| Crystal | System | Functional | Remark | Result |
|---|---|---|---|---|
| Zr0.76Ge0.15Ti0.09O2 glass | - | ML-r²SCAN | a learned potential made the glass | static dielectric constant 21.0 |
| CuAl2-type Ge2Fe | (110) surface | ML-r²SCAN | - | work function 4.70 eV |